Estimates for ideal, clean interfaces

* orthorhombic VB(111) on hexagonal WC(10-10): ML-estimated r2SCAN+rVV10 work of interfacial separation 4.93 J m⁻²
* P63/mmc MoTe2(0001) on Pnnm FeSe2(010): ML-estimated r2SCAN+rVV10 work of interfacial separation 0.34 J m⁻²